Machine-learning estimates, not calculations

SiC [F-43m], migration of interstitial W, 3C, charge +2 | ML-HSE06 | energy barrier for diffusion (excluding formation): 2.1 eV
SnO, +1 state of mobile interstitial Fe, tetragonal | ML-estimated r2SCAN | migration barrier: 0.49 eV